Surrogate-model predictions

| Formula | Method | Remark | Work of separation [J m-2] |
|---|---|---|---|
| Cmcm VB(111) on Pmc21 AlInN2(110) [wurtzite (10-10)] | surrogate r2SCAN+rVV10 | this method failed a lab check: work of separation | 2.64 |
| P6/mmm CoSn(10-10) grown on Pnma Pt<sub>2</sub>Ge<sub>3</sub>(001) | surrogate r2SCAN+rVV10 | - | 2.36 |
| Pm-3m TmIn<sub>3</sub>(100) grown on I4/mmm In(101) | surrogate r2SCAN+rVV10 | - | 1.51 |
| Pnma Ir2Si(001) on Pm-3m VTc(100) | surrogate r2SCAN+rVV10 | - | 5.19 |
| Pm-3m YMg(110) grown on Pm-3m Ti<sub>3</sub>AlN(100) | surrogate r2SCAN+rVV10 | - | 2.18 |
| I-42d MgSiAs<sub>2</sub>(100) grown on C2/m MnPS<sub>3</sub>(001) | surrogate r2SCAN+rVV10 | - | 0.38 |
| Fd-3m YPt<sub>2</sub>(100) grown on P4/mmm FeNi(001) | surrogate r2SCAN+rVV10 | - | 3.62 |
| P6<sub>3</sub>/mmc Lu(0001) grown on P6<sub>3</sub>/mmc PdTe(0001) | surrogate r2SCAN+rVV10 | - | 3.78 |
| Ta-terminated TaB<sub>2</sub>(0001)/Pd(001) interface | surrogate r2SCAN+rVV10 | this method has passed no lab check, and failed one on pairs that react | 5.82 |
| P-6m2 MoC(10-10) grown on I4/mmm Y<sub>2</sub>BiO<sub>2</sub>(103) | surrogate r2SCAN+rVV10 | - | 1.59 |
| P63/mmc WB2(10-12) on Pnma PtGe(001) | surrogate r2SCAN+rVV10 | - | 2.58 |
| Fm-3m LaSb(100) grown on Fm-3m Ag(110) | surrogate r2SCAN+rVV10 | - | 1.25 |
| Cmcm YGe(001) grown on P4<sub>2</sub>/mnm CrO<sub>2</sub>(101) | surrogate r2SCAN+rVV10 | - | 2.67 |
| P4<sub>2</sub>/mnm MoO<sub>2</sub>(001) grown on P4/mbm KAlF<sub>4</sub>(001) | surrogate r2SCAN+rVV10 | this method failed a lab check: work of separation | 0.33 |
| F-43m CuBr(110) grown on F-43m InP(110) | surrogate r2SCAN+rVV10 | - | 0.99 |
| Ibam Ti6Ge5(110) on P-6m2 NbN(10-10) | surrogate r2SCAN+rVV10 | - | 2.66 |
| F-43m BP(100) grown on P-42<sub>1</sub>m AgYTe<sub>2</sub>(100) | surrogate r2SCAN+rVV10 | - | 1.46 |
| C2/m BiSe2(100) on F-43m InP(100) | surrogate r2SCAN+rVV10 | - | 1.52 |
| Pm-3n Mo<sub>3</sub>Ge(111) grown on Pm-3m YPt<sub>3</sub>(111) | surrogate r2SCAN+rVV10 | - | 3.71 |
| P4/mmm FePd(001) on P31c Si3N4(10-10) | surrogate r2SCAN+rVV10 | this method failed a lab check: work of separation | 3.7 |
| C2/m Ta<sub>2</sub>Te<sub>3</sub>(20-1) grown on Cmcm Y<sub>3</sub>Ge<sub>4</sub>(001) | surrogate r2SCAN+rVV10 | - | 0.92 |
| P-3m1 Ti<sub>2</sub>O(01-11) grown on Im-3m Cr(110) | surrogate r2SCAN+rVV10 | - | 3.11 |
| Pm-3m BaMoO3(100) on P6/mmm NbAu2(11-20) | surrogate r2SCAN+rVV10 | - | 2.29 |
| I-42d MgGeP<sub>2</sub>(100) grown on Pmc2<sub>1</sub> InGaN<sub>2</sub>(100) [wurtzite (11-20)] | surrogate r2SCAN+rVV10 | - | 1.61 |